MgO4Sc2 [Fd-3m], migration of the O vacancy, ion charge: -2, path: the easiest
functional: ML-r2SCAN on a learned potential's paths
migration barrier: 1.10 eV

Cd4Te3S [I-42m], Te migration by the vacancy mechanism, charge: 1, path: the easiest
functional: ML-r2SCAN on a learned potential's paths
migration barrier: 1.17 eV

Ga3O14Pb3SbZr2 [P3], Pb interstitial migration, ion charge: 2, path: the easiest
functional: ML-HSE06 on a learned potential's paths
migration barrier: 0.47 eV

Cu3O4Ti [P21/c], migration of the Cu vacancy, ion charge: 3, path: the easiest
functional: ML-r2SCAN on a learned potential's paths
migration barrier: 0.47 eV

Fe2GePdF13 [P21212], F migration by the vacancy mechanism, charge: -1, path: the easiest
functional: ML-r2SCAN+U on a learned potential's paths
migration barrier: 0.64 eV

Fr4NiRb4Se4 [R3], migration of the Se vacancy, path: the easiest
functional: ML-r2SCAN+rVV10 on a learned potential's paths
migration barrier: 1.04 eV

MnSiO3 (manganese metasilicate) [P-1], migration of the Mn vacancy, ion charge: 2, path: the easiest
functional: ML-r2SCAN+U on a learned potential's paths
migration barrier: 1.04 eV

Al3Cu2 [P-3m1], Al interstitial migration, path: the easiest
functional: ML-r2SCAN on a learned potential's paths
migration barrier: 0.37 eV

Pd2PtV [P4/mmm], Pt interstitial migration, path: the easiest
functional: ML-r2SCAN on a learned potential's paths
migration barrier: 0.61 eV

Ca2MgS6U [P21/c], S interstitial migration, path: the easiest
functional: ML-r2SCAN on a learned potential's paths
migration barrier: 0.56 eV

GeS (germanium monosulfide) [Pnma], migration of the S vacancy, ion charge: -2, path: the easiest
functional: ML-HSE06 on a learned potential's paths
migration barrier: 0.71 eV

BeSe (beryllium selenide) [F-43m], migration of the Be vacancy, ion charge: 2, path: the easiest
functional: ML-r2SCAN on a learned potential's paths
migration barrier: 1.67 eV